Machine-learning estimates, not calculations

Pm-3m YPt3(100) on I4/mmm Ba2ZnN2(001) by estimated r2SCAN+rVV10 (remark: this method failed a lab check: work of separation) → work of separation 2.26 J/m²